Values estimated by a neural network for possibly hypothetical materials:

formula	space group	system	method	result
RbSr2CrF8	P21/c, #14	-	ML-DFT-HSE06	predicted band gap E_g 5.86 eV
Nd2CoC	Immm, #71	(010) slab	ML-DFT-PBEsol	surface energy γ 0.98 J/m²
Zn2InAg2AuS6	R3, #146	at a temperature of 300 K	ML-DFT-r2SCAN	isotopically pure κ_ph 0.97 W/(m·K)
Ca4Gd2Po7	R3c	temperature: 300	ML-r2SCAN+rVV10	lattice contribution to the thermal conductivity at 300 K (directional average, single isotope per element, r2SCAN + BTE) 0.97 W/(m·K)